EuGdCr2F8 in I4122, tetragonal was studied in ML-r²SCAN+U and HSE06, where its ion-clamped dielectric constant equals 2.56.

Within ML-HSE06, YO(NO3) in P1 is found to have an ion-clamped dielectric constant of 2.92.

Mo2SeS3 in Pm was studied in ML-HSE06, where its ion-clamped dielectric constant equals 11.6.

As2Sn3Se6 in R-3m was studied in ML-r2SCAN, where its electronic contribution to the dielectric constant from r2SCAN equals 30.8.

Bi2O2Te (bismuth oxytelluride) in P-3m1, trigonal was studied in ML-HSE06, where its ion-clamped dielectric constant equals 12.4.

Within ML-HSE06, Li4Ca3Hf2N6 in C2/m, monoclinic is found to have an ion-clamped dielectric constant of 5.42.

ordered Na0.5Li0.5CrSe2O6 in C2, monoclinic was studied in ML-HSE06, where its ion-clamped dielectric constant equals 3.34.

Ba4Ga4SnTe12 in P-421c, tetragonal was studied in ML-r²SCAN and r²SCAN+rVV10, where its ion-clamped dielectric constant equals 7.99.

Sr3As6O6N8 in P-3, trigonal was studied in ML-HSE06, where its ion-clamped dielectric constant equals 3.85.

Within ML-HSE06, C3H8NO5P in P21/c is found to have an ion-clamped dielectric constant of 2.37.

CaS2O6 in R3, rhombohedral was studied in ML-r2SCAN, where its electronic contribution to the dielectric constant from r2SCAN equals 2.21.

BeAl2SnN4 in I-42m, tetragonal was studied in ML-r2SCAN, where its electronic contribution to the dielectric constant from r2SCAN equals 5.03.